Output of a DFT surrogate (not calculations)

According to ML-r2SCAN meta-GGA, Co1 Ge3 O1 Se6 [P42/mmc] (remark: without LO-TO splitting) has a highest zone-center phonon frequency of 548 cm-1.

At the ML-r2SCAN+rVV10 level, Pbca ZnSb(010) on I41/a SrZnF4(101) (remark: this method failed a lab check) shows a work of separation of 0.71 J/m².

At the ML-r2SCAN meta-GGA level, amorphous 84.2GeO2–9.3Ga2O3–6.6SnO2 (mol%) (remark: a learned potential made the glass) shows a static dielectric constant of 6.97.

At the ML-HSE06 hybrid DFT level, sodium lithium ruthenium oxide (NaLi3Ru2O6) [C2/m] shows an estimated band gap of 1.70 eV.

At the ML-HSE06+SOC level, the AlAs1−xPx (x = 0.0625)–In0.3125Al0.5625Ga0.125P heterointerface, coherently strained to (001)-oriented AlAs0.4375P0.5625 (remark: this method failed a lab check) shows an electron barrier from the first layer into the second of 0.06 eV.

According to ML-HSE06 hybrid DFT, In_Mg in magnesium molybdate [C2/m] (remark: further charges may be stable) has a transition level above valence band (+1/0) of 3.94 eV.

According to ML-r2SCAN meta-GGA, Ni on Sn's site in SnO2 [P42/mnm] (remark: further charges may be stable) has a transition level above valence band (0/-1) of 1.75 eV.

At the ML-r2SCAN meta-GGA level, the Rh-W-Zn compound Rh2WZn8 [Immm] shows a formation energy of -0.15 eV/atom.